## Ra6Si5TiO18 (Cmmm)
ML-r2SCAN results
density ρ: 6.05 g/cm³

## CaMg2In3 (P63/mmc)
ML-r2SCAN results
absorption cross section per unit volume of a small sphere in water from 400 to 700 nm: 10.6 μm²/μm³

## Cu2Na3O4 (P21/c)
ML-r2SCANh results
energy of the lowest non-ferromagnetic order relative to the ferromagnetic state: -3 meV per magnetic atom

## Ti5RbSe8 (C2/m)
ML-r2SCAN results
DOS at the Fermi level: 0.356 per eV per atom